Calculated results with some random noise added

| crystal | symmetry | case | functional | remark | result |
|---|---|---|---|---|---|
| wurtzite GaN | - | Be–Ca complex ($\mathrm{Be_{Ga}}$–$\mathrm{Ca_{Ga}}$) | approximate HSE06 hybrid DFT | - | E$_{bind}$ (> 0 is attractive) for neutral pair from neutral constituents 0.82 eV |
| alpha-Al2O3 | R-3c | C on Al's site next to Zr on Al's site | approximate HSE06 hybrid DFT | - | E$_{bind}$ (> 0 is attractive) for $\mathrm{C_{Al}}^{•}$ + $\mathrm{Zr_{Al}}^{•}$ -> ($\mathrm{C_{Al}}$–$\mathrm{Zr_{Al}}$)$^{••}$ 0.62 eV |
| polar orthorhombic HfO$_2$ | Pca2$_1$, No. 29 | vacancy–H complex ($\mathrm{V_{O}}$–$\mathrm{H_{i}}$) | approximate HSE06 hybrid DFT | the atom fills the vacancy | E$_{bind}$ (> 0 is attractive) for neutral pair from neutral constituents 2.91 eV |
| monoclinic ZrO$_2$ | - | Hf–O complex ($\mathrm{Hf_{Zr}}$–$\mathrm{O_{i}}$) | approximate HSE06 hybrid DFT | - | E$_{bind}$ (> 0 is attractive) for $\mathrm{Hf_{Zr}}^{×}$ + $\mathrm{O_{i}}^{×}$ -> ($\mathrm{Hf_{Zr}}$–$\mathrm{O_{i}}$)$^{×}$ -0.27 eV |
| 4H-SiC | P63mc | Mg on Si's site next to P on C's site | approximate HSE06 hybrid DFT | - | (+/0) defect level above the top of the valence band -0.03 eV |
| wurtzite AlN | P63mc | C on N's site next to Hf on Al's site | approximate HSE06 hybrid DFT | - | E$_{bind}$ (> 0 is attractive) for neutral pair from neutral constituents 4.36 eV |
| diamond-cubic Ge | Fd$\bar{3}$m, No. 227 | B–In complex ($\mathrm{B_{Ge}}$–$\mathrm{In_{Ge}}$) | approximate HSE06 hybrid DFT | - | E$_{bind}$ (> 0 is attractive) for neutral pair from neutral constituents -0.55 eV |
| C54 TiSi$_2$ | - | vacancy-mediated Cr diffusion on the Ti sublattice | approximate r2SCAN meta-GGA | - | migration energy barrier along the [0 1 1] direction 3.87 eV |
| beta-Ga$_2$O$_3$ | C2/m, No. 12 | Si–vacancy complex ($\mathrm{Si_{Ga}}$–$\mathrm{V_{O}}$) | approximate HSE06 hybrid DFT | - | E$_{bind}$ (> 0 is attractive) for neutral pair from neutral constituents -0.83 eV |
| β-Si$_3$N$_4$ | - | C–vacancy complex ($\mathrm{C_{N}}$–$\mathrm{V_{N}}$) | approximate HSE06 hybrid DFT | - | (2-/3-) defect level above the top of the valence band 6.13 eV |
| α-quartz SiO$_2$ | - | Ge–K complex ($\mathrm{Ge_{Si}}$–$\mathrm{K_{i}}$) | approximate HSE06 hybrid DFT | - | E$_{bind}$ (> 0 is attractive) for E$_F$ at midgap 0.2 eV |
| 2H-MoS$_2$ | - | N–W complex ($\mathrm{N_{S}}$–$\mathrm{W_{Mo}}$) | approximate HSE06 hybrid DFT | - | E$_{bind}$ (> 0 is attractive) for neutral pair from neutral constituents 0.81 eV |
| CuAu-I ordered GaInAs$_2$ | P$\bar{4}$m2, No. 115 | Te–vacancy complex ($\mathrm{Te_{As}}$–$\mathrm{V_{As}}$), chemically ordered alloy | approximate HSE06 hybrid DFT | - | E$_{bind}$ (> 0 is attractive) for $\mathrm{Te_{As}}^{•}$ + $\mathrm{V_{As}}^{•}$ -> ($\mathrm{Te_{As}}$–$\mathrm{V_{As}}$)$^{••}$ 0.02 eV |
| bixbyite In$_2$O$_3$ | - | vacancy-mediated Zn diffusion on the In sublattice, -4 charge state | approximate r2SCAN meta-GGA | The guest and the vacancy have formal charges of one sign, so they may repel, and be kept together only by the definition | barrier to long-range migration in three dimensions 2.35 eV |
| zinc-blende CdTe | - | interstitial vanadium diffusion, +2 charge state, unpaired electrons: 3 | approximate r2SCAN meta-GGA | The search reached its limit of time before it had tried every likely hop, so a lower path is likelier than usual; By the program's test, r2SCAN's top is a crossing of two electronic states, and not a smooth saddle | barrier to long-range migration in three dimensions 0.29 eV |
| zinc-blende InP | F-43m | Be on In's site next to interstitial H | approximate HSE06 hybrid DFT | - | E$_{bind}$ (> 0 is attractive) for $\mathrm{Be_{In}}$′ + $\mathrm{H_{i}}^{•}$ -> ($\mathrm{Be_{In}}$–$\mathrm{H_{i}}$)$^{×}$ 0.56 eV |
| cubic GaAs | - | Cu–vacancy complex ($\mathrm{Cu_{Ga}}$–$\mathrm{V_{As}}$) | approximate HSE06 hybrid DFT | v_As can rearrange into a lower defect | E$_{bind}$ (> 0 is attractive) for $\mathrm{Cu_{Ga}}^{×}$ + $\mathrm{V_{As}}^{•}$ -> ($\mathrm{Cu_{Ga}}$–$\mathrm{V_{As}}$)$^{•}$ 1.67 eV |